a-Ti2H3 (density 2.084 g/cm³)
functional: ML-r2SCAN+rVV10
remark: a learned potential made the glass
Young's modulus: 143 GPa

HAlO2 (10-1) surface (space group P21, monoclinic)
functional: ML-r²SCAN
ionization energy: 6.91 eV

Ti3PoCl7 (space group P3m1, trigonal)
functional: ML-r2SCAN+U and HSE06
static dielectric constant: 7.6

VTi3N4 (space group Pm-3m, cubic)
functional: ML-r2SCAN, quasi-harmonic to first order
mean linear thermal expansion at 300 K by r2SCAN: 6.6 10⁻⁶/K

PtNbZr2 (space group Ama2, orthorhombic)
functional: ML-r²SCAN
bulk modulus: 159 GPa

SrHg4Se5 (space group I-4m2)
functional: ML-r2SCAN+rVV10
remark: without LO-TO splitting
highest zone-center phonon frequency: 198 cm-1

Ru14Ni2U7Y12Nd (space group P4mm, tetragonal)
functional: ML-r²SCAN
plasma frequency: 2.40 eV

InSnBPt8 (space group Pmmn, orthorhombic)
functional: ML-r²SCAN
bulk modulus: 218 GPa

wurtz-stannite AgCd2GaS4(100) grown on tetragonal SnO(001)
functional: ML-r2SCAN+rVV10 with HSE06 band edges
valence offset (film less substrate): -1.33 eV

Co4Fe4Cl3F13 (space group Pnma, orthorhombic)
functional: ML-r2SCAN, quasi-harmonic to first order
mean linear thermal expansion at 300 K by r2SCAN: 15.0 10⁻⁶/K

C17H18Pa2OS (space group P-1, triclinic)
functional: ML-r2SCAN+rVV10
hole mass: 7.6 m_e

PbHf0.75Sn0.25O3/BaSn0.5Ti0.5O3 interface (substrate: BaSnO3(001))
functional: an ML model of a dielectric-dependent hybrid+SOC
remark: this method failed a lab check
hole barrier from the first layer into the second: 0.80 eV

Ga2SrO4 (space group Pbcn, orthorhombic)
functional: ML-r2SCAN+rVV10
formation energy: -2.47 eV/atom

In8MnTi8ScO12 (space group P2/c, monoclinic)
functional: ML-r²SCAN
bulk modulus: 97 GPa

trigonal MgBe2N2(10-11) grown on cubic PbTe(100)
functional: ML-r2SCAN+rVV10 with HSE06 band edges
valence offset (film less substrate): -0.37 eV

Cr (space group Im-3m, cubic), dilute limit of V doping
functional: ML-r²SCAN
heat of solution from its element: 0.17 eV

In0.4375Al0.5625As0.5P0.5/Si0.34375Ge0.65625 interface (substrate: Ge(110))
functional: ML-HSE06+SOC
remark: this method failed a lab check
hole barrier from the first layer into the second: -0.77 eV

amorphous Cu62Zr20Ga18 oxynitride with 60% N
functional: ML-r2SCAN with HSE06's shift
remark: a learned potential made the glass; this method failed a lab check
estimated Tauc gap: 2.52 eV

MgCa2S3 (017) surface (space group Immm, orthorhombic), from the bulk band edges
functional: ML-HSE
ionization energy: 5.48 eV

AuPt2Pd (130) surface (space group Cmmm, orthorhombic)
functional: ML-RPBE
adsorption energy of CO by RPBE: -1.62 eV

Cd(0001) on Sr-ended SrZrO3(010) (orthorhombic perovskite structure)
functional: ML-r2SCAN+rVV10
remark: this method failed a lab check
work of separation: 0.66 J/m²

Sn3Cd4Te4S2I6Cl2 (space group P-3m1, trigonal)
functional: ML-r2SCAN+rVV10
bulk modulus: 21.9 GPa

NbMn7Na32O32 (space group P1, triclinic)
functional: ML-r2SCAN+U
hole mass: 27.9 m_e

amorphous tantalum hafnium lanthanum silicon oxide (Hf/(Ta+Hf+La+Si) = 0.27, La/(Ta+Hf+La+Si) = 0.26, Si/(Ta+Hf+La+Si) = 0.19)
functional: ML-r2SCAN+rVV10
remark: a learned potential made the glass
Young's modulus: 93 GPa

film of LaSi2 on AlN(000-1)
functional: ML-r2SCAN with HSE06 band edges
remark: this method failed a lab check
electron barrier: 2.59 eV

PdCoO2(01−12) (delafossite type)–Au(111) interface
functional: ML-r2SCAN+rVV10
remark: this method failed a lab check
work of separation: 1.44 J/m²

cubic LiZn(110)/rhombohedral B(01-12) Schottky contact
functional: ML-r2SCAN+rVV10 with HSE06 band edges
remark: this method failed a lab check
electron barrier: 1.32 eV

W2InLiO8 (space group P2/c, monoclinic)
functional: ML-HSE
static dielectric constant: 15.1

V4Bi6CaO20 (space group P-1, triclinic), Mn replacing vanadium (Mn_V), defect formation energy minimized over growth conditions
functional: ML-r2SCAN with HSE06 band edges
remark: further charges may be stable
formation energy with Fermi level in mid gap: 0.90 eV

amorphous Ta55Si30Y8Mg7 oxynitride with 31% N
functional: ML-r²SCAN
remark: a learned potential made the glass
estimated gap with tail states: 2.62 eV

I4/mmm WSi2(101) on Fm-3m RbCl(100)
functional: ML-r2SCAN+rVV10
remark: this method failed a lab check
work of separation: 0.25 J/m²

SnIn2BaP4 (space group I-42m, tetragonal), In_Sn + Sn_In antisite pair, charge: 0
functional: ML-r2SCAN+rVV10
energy to exchange two nearby atoms: 0.21 eV